# ML estimates for possibly hypothetical materials

Calculations on amorphous B49Si37C14 at 2.319 g/cm³ with ML-r2SCAN+rVV10 (remark: a learned potential made the glass) yield a Young's modulus of 176 GPa. Calculations on non-crystalline Si0.76B0.24 (ρ = 2.424 g/cm³) with ML-r2SCAN+rVV10 (remark: a learned potential made the glass) yield a Young's modulus of 135 GPa. With ML-r2SCAN+rVV10, we obtain for non-crystalline Zr0.61Bi0.23W0.16O2.045 (remark: a learned potential made the glass) a Young's modulus of 89 GPa. Calculations on non-crystalline Ta0.74Si0.13Nb0.13O2.435 with ML-r2SCAN+rVV10 (remark: a learned potential made the glass) yield a Young's modulus of 84 GPa. With ML-r2SCAN+rVV10, we obtain for non-crystalline Al0.63Si0.37OxNy (N/(N+O) = 0.29) (remark: a learned potential made the glass) a Young's modulus of 161 GPa. With ML-r2SCAN+rVV10, we obtain for amorphous C82H18 at 2.713 g/cm³ (remark: a learned potential made the glass) a Young's modulus of 516 GPa. Calculations on amorphous Hf62Al27Mo11 oxide with ML-r2SCAN+rVV10 (remark: a learned potential made the glass) yield a Young's modulus of 139 GPa. With ML-r2SCAN+rVV10, we obtain for non-crystalline In0.6Zn0.21W0.1Si0.09O1.59 (remark: a learned potential made the glass) a Young's modulus of 94 GPa. Calculations on a-Ge24W76 with ML-r2SCAN meta-GGA (remark: a learned potential made the glass; the modulus is about 15% above a fully relaxed glass's) yield a Young's modulus of 184 GPa. With ML-r2SCAN+rVV10, we obtain for amorphous Al54Ti46 oxide (remark: a learned potential made the glass) a Young's modulus of 143 GPa. Calculations on amorphous Sb24Ge22S54 with ML-r2SCAN+rVV10 (remark: a learned potential made the glass) yield a Young's modulus of 23 GPa. With ML-r2SCAN+rVV10, we obtain for amorphous Si40Sn60 (remark: a learned potential made the glass) a Young's modulus of 61 GPa. With ML-r2SCAN+rVV10, we obtain for amorphous In59Ti30Y11 oxide (remark: a learned potential made the glass) a Young's modulus of 111 GPa. Calculations on amorphous As68Ti25Ge7 oxide with ML-r2SCAN+rVV10 (remark: a learned potential made the glass) yield a Young's modulus of 53 GPa. Calculations on non-crystalline Si0.75La0.15Ba0.1OxNy (N/(N+O) = 0.24) with ML-r2SCAN+rVV10 (remark: a learned potential made the glass) yield a Young's modulus of 87 GPa. Calculations on amorphous Ti40La33Hf27 oxide with ML-r2SCAN+rVV10 (remark: a learned potential made the glass) yield a Young's modulus of 108 GPa.